# Approximate values from a learned model for real and hypothetical materials

When lanthanum on the barium site in BaO (barium monoxide) (P6₃/mmc) is calculated with an ML model of the study of a defect (r²SCAN, against HSE06's band edges, with one trapped carrier's self-interaction removed) (remark: further charges may be stable), the defect formation energy at mid-gap under the most favorable growth conditions is -1.38 eV. We ran ML-r²SCAN+rVV10 with HSE06 band edges on a hydrogen interstitial in CdPSb (C2) (at the allowed chemical potentials that minimize its formation energy) (remark: further charges may be stable) and found that its E_form (E_F at midgap) is 1.04 eV. When aluminum on the magnesium site in Mg₃SSe₂ (Cc) (at the allowed chemical potentials that minimize its formation energy) is calculated with ML-r²SCAN+rVV10 with HSE06 band edges (remark: further charges may be stable), the E_form (E_F at midgap) is -0.46 eV. When nitrogen on the selenium site in CaSe₂Te (Pm) (at the allowed chemical potentials that minimize its formation energy) is calculated with ML-r²SCAN+rVV10 with HSE06 band edges (remark: further charges may be stable), the E_form (E_F at midgap) is 3.05 eV.